Estimates, from a fitted model

# ML-estimated Debye temperature [K]; ML-estimated average volume per atom [Å³]; ML-estimated enthalpy of formation [eV/atom]
TaCu6GeS8 = 281 19.0 -0.56
PtOSi3 = 374 15.4 -0.85
MnFeSe = 260 16.5 -0.42
AuS = 143 21 -0.04
Rh2Cd10Lu (Cmcm) = 216 20 -0.24
FeGa3P4 = 411 19.0 -0.45
Mn3Si0.3P0.7 = 453 12.2 -0.38
K2Cr3S3 = 281 21 -0.95